A machine-learned model estimated all of the following values to approximate the stated functional; they are not calculations or measurements. Some random noise has been added.

Question: For substitutional S at the plane of contact between Sc5Sn3 (relaxed from COD 8104090) and Si(001) (remark: an idealized interface), what is the segregation energy per atom (most stable interface position minus a position inside the semiconductor) in surrogate r2SCAN? Answer: -3.6 eV.
At the surrogate r2SCAN level, the segregation energy per dopant atom for interstitial Li located at the Si(110)/V boundary (remark: an idealized interface) is -0.17 eV.
Within surrogate r2SCAN, the segregation energy for the amorphous SiO2/Ge(001) interface with substitutional Mg on the Ge site (remark: an idealized interface; a learned potential made the glass) comes to -2.7 eV.
Q: What is the surrogate r2SCAN solute segregation energy (energy with the dopant at its preferred interface site less that with it in the semiconductor) for the C interstitial at the junction of amorphous Dy0.6Hf0.4O1.7 and SiGe3(001) (remark: an idealized interface; a learned potential made the glass)? A: -1.4 eV.
With the surrogate r2SCAN functional, the segregation energy for an interface between CoSi2 and Ge(110) containing As on the Ge sublattice (remark: an idealized interface) works out to -1.2 eV.
The predicted segregation energy for the amorphous Mg0.8Al0.2O1.1/Si(001) heterointerface hosting one Au atom in an interstitial position (remark: an idealized interface; a learned potential made the glass), using surrogate r2SCAN, is -1.1 eV.
This section concerns an interface between Zr3Si2 and Ge(110) containing the Cu_i defect (remark: an idealized interface), whose best-site segregation energy in surrogate r2SCAN is -1.3 eV.
If surrogate r2SCAN is used for Te occupying one Si site at the interface of Si(001) with an overlayer of HfGe (FeB type) (remark: an idealized interface), the resulting interfacial segregation energy is -1.9 eV.
With exchange and correlation described by surrogate r2SCAN, the solute segregation energy (energy with the dopant at its preferred interface site less that with it in the semiconductor) for Fe at an interstitial site at the interface between BaSi6 and Si(001) (remark: an idealized interface) is about -0.45 eV.
The dopant segregation energy (best interface site relative to the semiconductor interior, negative if the interface is preferred) obtained with surrogate r2SCAN for an interface between IrGa (relaxed from COD 1523837) and Si(111) containing a single F interstitial (remark: an idealized interface) is about -1.8 eV.
Method: surrogate r2SCAN; property: interface segregation energy (referenced to the dopant inside the semiconductor, negative if the best interface site attracts it); structure: a single Na interstitial at the interface that Si(001) forms with Zr5Ge3 (remark: an idealized interface); value: -2.5 eV.
Method: surrogate r2SCAN; property: segregation energy (best interface site versus semiconductor bulk, negative values favour pile-up); structure: the Cr interstitial at the plane of contact between CaSi and Ge(001) (remark: an idealized interface); value: -1.8 eV.
Entry for the Na_i defect where Re meets Si(110) (remark: an idealized interface): surrogate r2SCAN segregation energy (final minus initial energy as the dopant leaves the semiconductor interior for the best interface site) = -2.3 eV.
